Estimates, from a fitted model

Columns: ML-estimated zero-frequency dielectric constant; ML-estimated polycrystalline shear modulus [GPa]; ML-estimated thermal conductivity [W/(m K)]; ML-estimated forbidden gap [eV]; ML-estimated volume per atom [Å³]
Ba0.9Ca0.1H2 10.8 18.4 2.28 3.47 17.77
Sr2ZnGe1.9Si0.1O7 8.8 38.1 2.13 5.05 14.79
GaAsS4 8.8 13.8 2.74 2.78 23.6
SrCS2O 8.4 14.7 1.21 4.28 20.1
ZrTa2CoO8 26.3 84 2.18 2.82 11.57
CeCoO3 22.4 63 4.87 1.84 11.81
YbTiPO6 16.2 69 3.65 3.61 11.58
CeVBiO6 25.0 40.7 2.03 2.32 14.18